Surrogate-model predictions

[ML-estimated HSE06] β-Ga2O3 (C2/m), Se on O's site next to interstitial N (remark: shallow levels aren't counted): ε(+3/+2) measured down from the conduction band edge = 2.87 eV